Predictions of a model fitted to DFT

## glassy (Y₂O₃)₀.₃₄₂(SiO₂)₀.₆₅₈
ML-r2SCAN results
remark: a learned potential made the glass
formation energy: -3.39 eV/atom

## amorphous Ti55Se45 oxynitride with 29% N
ML-r2SCAN results
remark: a learned potential made the glass
formation energy: -1.78 eV/atom

## amorphous Si13Sb10S77
ML-r2SCAN+D3 results
remark: a learned potential made the glass
formation energy: -0.25 eV/atom

## glassy (Sc₂O₃)₀.₅₂₇(TiO₂)₀.₂₆(SiO₂)₀.₂₁₄
ML-r2SCAN results
remark: a learned potential made the glass
formation energy: -3.37 eV/atom